Approximate values: calculated results with some random noise added.

Within approximate r²SCAN, the unrelaxed work of separation for Mn3Mg on amorphous SiO2 (remark: a learned potential made the glass) comes to 1.12 J/m².
In the case of monolayer PtSe2 on Pd(111), the unrelaxed work of separation from approximate r²SCAN+rVV10 is 1.56 J/m².
Approximate r²SCAN predicts the unrelaxed work of separation for a film of largely disordered NiY on amorphous Al₂O₃, interfacial oxygen 2 nm⁻² (remark: a learned potential made the glass) to be about 3.16 J/m².
Applied to the Mg(0001)/ML ZrSe₂ contact, approximate r²SCAN+rVV10 gives the unrelaxed work of separation as 0.8 J/m².
The approximate r²SCAN unrelaxed work of separation for Al3Ir on amorphous SiO2 (remark: a learned potential made the glass) is 1.02 J/m².
Based on approximate r²SCAN+rVV10, the unrelaxed work of separation for the Ru(112̄0)/ML MoTe₂ contact is estimated at about 2.19 J/m².
